A fitted model's guesses for materials that may not exist (not calculations).

ML-r²SCAN run on InP2O2N3 (space group Cm) finished: shear modulus = 75 GPa
ML-r²SCAN run on HfIrGa2 (space group Cmcm) finished: shear modulus = 65 GPa